Estimated by a model fitted to DFT

I4/mmm MoSi2(001) on P42/mnm MoO2(100) was studied in ML-r2SCAN+rVV10, where its work of separation equals 1.8 J/m².